These calculated values have been blurred a little, so none is exact

compound  space group  case  functional  remark  result
wurtzite AlN  P63mc  vacant N site beside a Ge_Al substitution  approximate HSE06  -  position of the +1/0 level above the VBM 3.07 eV
beta-Ga2O3  C2/m  F_O-Fe_Ga pair  approximate HSE06  -  +1/0 thermodynamic level (from VBM) 3.21 eV
monoclinic HfO2  -  substitutional scandium on the hafnium sublattice next to tantalum replacing a hafnium atom  approximate HSE06  -  neutral complex dissociation energy 4.3 eV
α-Ge  -  1NN complex of the N_Ge substitutional defect with Bi on the Ge sublattice  approximate HSE06  -  pair binding energy (Bi_Ge(+1) + N_Ge(-1) → Bi_Ge–N_Ge(0)) 1.42 eV
wurtzite GaN  P63mc  Fe in place of one Ga atom beside C replacing a Ga atom  approximate HSE06  -  ε(+1/0) − E_V 1.77 eV
zinc-blende BAs  -  C_As-V_B complex  approximate HSE06  -  thermodynamic 0/-1 level above the valence band 0.74 eV
TiO2  -  F_i [-1], rutile  approximate HSE06  In r2SCAN a form with the displaced host atom further from the guest, or the host further rearranged, lies up to 0.2 eV below the lowest compact form  migration enthalpy (along [0 0 1]) 0.51 eV
α-Al2O3  -  complex of La substituting for Al and substitutional Y on the Al sublattice  approximate HSE06  -  transition level above valence band (0/-1) 7.77 eV
quartz-type GeO2  -  C_i in charge state +4  approximate r2SCAN  r2SCAN's barrier changed by +0.40 eV from the smaller supercell to the larger, so it may not be converged in the cell's size; In r2SCAN a form with the displaced host atom further from the guest, or the host further rearranged, lies up to 0.3 eV below the lowest compact form  migration enthalpy (in all three dimensions) 1.56 eV
cubic BN  -  Be occupying one B site immediately neighbouring C occupying one N site  approximate HSE06  -  pair binding energy at total charge 0 1.17 eV
SiGe, ordered as zinc blende (the real alloy is random)  -  V_Si-O_i complex  approximate HSE06  v_Si–O_i(0) can rearrange into a lower defect; v_Si–O_i(-1) can rearrange into a lower defect  transition level above valence band (0/-1) 0.68 eV
In2O3  Ia-3  vacancy-assisted F on O sites (with V_O), q = +3, bixbyite  approximate r2SCAN  The guest and the vacancy have formal charges of one sign, so they may repel, and be kept together only by the definition  energy barrier for diffusion (excluding formation) (in all three dimensions) 1.07 eV
rutile SnO2  -  Nb substituting for Sn in the first coordination shell of the O monovacancy  approximate HSE06  -  binding energy for Nb_Sn(+1) + v_O(0) → Nb_Sn–v_O(+1) -0.02 eV
β-Si3N4  -  nearest-neighbour pair of substitutional Ge on the Si site and the P-on-Si substitution  approximate HSE06  -  binding energy (positive if they attract) (Ge_Si(0) + P_Si(-1) → Ge_Si–P_Si(-1)) 0.08 eV
rock-salt MgO  -  Ca(i) in the +2 charge state  approximate HSE06  r2SCAN's barrier changed by -0.37 eV from the smaller supercell to the larger, so it may not be converged in the cell's size; In r2SCAN a form with the displaced host atom further from the guest, or the host further rearranged, lies up to 0.2 eV below the lowest compact form  migration barrier (in all three dimensions) 1.9 eV
Sc2O3  Ia-3  Al(Sc) diffusing via V(Sc) with charge -3, bixbyite  approximate r2SCAN  -  hopping barrier for long-range diffusion (in all three dimensions) 2.45 eV
hafnon, HfSiO4  -  Al_Si-P_Si pair  approximate HSE06  Al_Si–P_Si(-2) has rearranged away from the named sites  ε(0/-2) above the valence band maximum 6.23 eV
HfZrO4  Pc  yttrium in place of one zirconium atom next to a hydrogen atom at an interstitial site, an ordered alloy  approximate HSE06  -  CBM-referenced depth of ε(+1/0) 4.57 eV
cubic Y2O3  Ia-3  aluminum substituting for yttrium paired with a hafnium atom occupying an yttrium site  approximate HSE06  -  +2/+1 thermodynamic level (from VBM) 0.63 eV
α-quartz SiO2  P3221  P at a site normally held by Si immediately neighbouring one F atom in an interstitial position  approximate HSE06  F_i can rearrange into a lower defect  complex binding energy, P_Si(+1) + F_i(0) → P_Si–F_i(+1) 0.13 eV
YF3  Pnma  +2 state of interstitial S atoms, orthorhombic  approximate r2SCAN  -  diffusion barrier (along [0 1 0]) 0.45 eV
diamond (C)  -  complex of substitutional As on the C sublattice and Si substituting for C  approximate HSE06  -  binding energy (positive if they attract) (between neutral defects) -1.65 eV
CaF2  -  In_int^+1, fluorite-type  approximate HSE06  r2SCAN's barrier changed by -0.34 eV from the smaller supercell to the larger, so it may not be converged in the cell's size  diffusion barrier (in all three dimensions) 1 eV
hexagonal La2O3  P-3m1  complex of a hydrogen atom at an interstitial site and a hydrogen interstitial  approximate HSE06  -  transition level above valence band (+2/0) 2.76 eV
4H-SiC  -  C on Si's site next to Sc on Si's site  approximate HSE06  -  E_B (neutral) 0.56 eV
monoclinic ZrO2  P21/c  N-on-O substitution in the first coordination shell of the La-on-Zr substitution  approximate HSE06  the host may rearrange around La_Zr–N_O(+5); La_Zr–N_O(+5) may not be converged  defect-pair binding energy for La_Zr(0) + N_O(+5) → La_Zr–N_O(+5) 1.17 eV
zinc-blende InP  F-43m  Ga on P's site  approximate HSE06  -  thermodynamic charge transition level (-1/-2) from the valence band 1.21 eV
WSe2  -  diffusing Sn interstitials with charge +2, bulk 2H  approximate r2SCAN  r2SCAN's barrier changed by -0.26 eV from the smaller supercell to the larger, so it may not be converged in the cell's size  rate-limiting migration barrier (within the (0 0 1) plane) 1.52 eV
bulk 2H-MoS2  -  substitutional phosphorus on the sulfur sublattice paired with a vacancy on the sulfur site  approximate HSE06  P_S–v_S(-2) has its parts in two layers; P_S–v_S(-3) has its parts in two layers  thermodynamic -2/-3 level above the valence band 1.65 eV
zinc-blende CdTe  -  Br on Te's site next to a vacancy of Cd  approximate HSE06  -  fixed-charge binding energy (q = -1) 1.21 eV
diamond cubic Si  Fd-3m  H_i defect and the Ag-on-Si substitution on neighbouring sites  approximate HSE06  at or just beyond a band edge in HSE06  CBM-referenced depth of ε(-1/-2) 0.39 eV
CuAu-I ordered InGaAs2  P-4m2  complex of Sn substituting for In and a V_In vacancy, an ordered alloy  approximate HSE06  Sn_In–v_In can rearrange into a lower defect; v_In can rearrange into a lower defect  fixed-charge binding energy for Sn_In(+1) + v_In(-1) → Sn_In–v_In(0) 0.36 eV